Within ML-r²SCAN, Ni8Pt2Ge (C2/m) is found to have a transverse sound speed of 2.6 km/s.
La4Ir3Au (#25) was studied in ML-r²SCAN, where its cohesive energy equals 5.9 eV/atom.
Within ML-r²SCAN, Sc4RhGa (#97) is found to have a bulk over shear modulus of 3.3.
Ag2Se2O7 (#2) was studied in ML-r²SCAN, where its electron density of states mass equals 0.4 m_e.
Within ML-r²SCAN, La2Pd3Zn4Sn (P-4m2) is found to have an interband ε2 (2 eV) of 15.
AuGeTe (C2/m) was studied in ML-r²SCAN+rVV10, where its least unscreened plasma energy over polarisations equals 2.3 eV.
CsAg2AsSeS3 (#1) was studied in ML-r²SCAN + spin-orbit coupling, where its valence spin splitting coefficient α equals 0.093 eV Å.
Zr3SnO8 (#121) was studied in ML-r²SCANh, where its volume equals 11 Å³/atom.
ScLa3Sr3Se8 (#166) was studied in ML-r²SCAN+rVV10, where its lowest plasmon equals 1 eV.
Within ML-r²SCAN+rVV10 shifted to the HSE06 gap, Na3BaY2BiSb2 (Amm2) is found to have a refractive index at long wavelengths of 3.3.
Within ML-r²SCAN, CsZn4SnIO9 (#162) is found to have a bulk over shear modulus of 2.5.
Within ML-r²SCAN+rVV10, a MoC(11-20) (P-6m2)/LaCu2(10-11) (P6/mmm) stack is found to have a contact potential of 1.2 eV.
Within ML-r²SCAN, ordered NiGe0.75Si0.25 (#6) is found to have a colour CIELAB (L*) of 79.
Se on Cl's site in Gd3O4Cl (Cmcm) (in the growth that favours it most) was studied in ML-r²SCAN with HSE06 band edges (remark: further charges may be stable), where its formation energy with Fermi level at valence band top (charge +1) equals 0.1 eV.
Within ML-r²SCAN, NiMoO4 (#12) is found to have a magnetisation of 0.00 T.
Within ML-r²SCAN+rVV10 with HSE06 band edges, the AlInN2(100) (Pmc21) [wurtzite (11-20)]/Na3P(0001) (P63/mmc) interface is found to have a conduction offset (film less substrate) of 0.6 eV.
Within ML-r²SCAN, V2NiSc3 (#65) is found to have a hydrostatic bulk modulus of 86 GPa.
Na4P2Se6 (#12) was studied in ML-r²SCAN, where its vibrational free energy (298 K) equals -29 meV/atom.
K6Mn3Cl14 (#143) was studied in ML-r²SCAN+U+rVV10, where its mean field temperature equals 19 K.
B12H10Cl2MgN4 (#2) was studied in ML-r²SCAN, where its r2SCAN gap without the coupling equals 3.9 eV.
Ca4PF5 (#12) was studied in ML-r²SCAN+rVV10 shifted to the HSE06 gap, where its efficiency of an ideal solar cell 0.5 μm thick by direct absorption equals 9 %.
Within ML-r²SCAN+U, Cu2TiMo2O8 (#2) is found to have a hole density of states mass of 5 m_e.
Cd2BiNbO6 (#146) was studied in ML-r²SCAN, where its r2SCAN gap without the coupling equals 2.8 eV.
LaPtSi (#14) was studied in ML-r²SCAN, where its least unscreened plasma energy over polarisations equals 1.8 eV.
Within ML-r²SCAN, BaCu3O3 (#38) is found to have a magnetisation of 0.01 T.
Within ML-r²SCAN, BaSrFe2Te4 (P4/mmm) is found to have a magnetisation of 0.00 T.
Within ML-HSE06, the point defect Mn_Lu in YLu3O6 (#206) (remark: further charges may be stable) is found to have a transition level below conduction band (0/-1) of 2.8 eV.
the interface of GaAsP (P content 68.75%) with GaAsSb (Sb content 12.5%) on AlAs0.25Sb0.75(110) was studied in ML-HSE06 + spin-orbit coupling, where its predicted first layer's gap equals 0.33 eV.
Within ML-r²SCAN, CaZn2WN4 (#121) is found to have a largest clamped film e31f of 0.8 C/m².
amorphous Fe51B32Si7Ta10 was studied in ML-r²SCAN (remark: a learned potential made the glass), where its mean coordination equals 12.
Within ML-r²SCAN, CaRhIrSn2 (#129) is found to have a density of 8.9 g/cm³.
V3CrRh (C2/m) was studied in ML-r²SCAN, where its reflectance (633 nm) equals 62 %.